Task: estimate the ML-r²SCAN+rVV10 result for the (11-20) GaInGeSiSb2 surface in P63mc.
Answer: IP 4.78 eV

Task: estimate the ML-r2SCAN result for the (111) surface of ZrNBr in Pmmn.
Answer: IP 6.36 eV

Task: estimate the ML-r2SCAN result for the (001) face of P2O5 (phosphorus pentoxide) in Pmmn.
Answer: IP 9.65 eV

Task: estimate the ML-r2SCAN result for the (001) Zn16Hf7VO32 surface in C2/m.
Answer: IP 4.79 eV